formula; symmetry; method; surface energy [J/m2]
(20-1)-oriented Ag2Sr2O3 surface; C2/m, #12; ML-DFT-r2SCAN; 0.59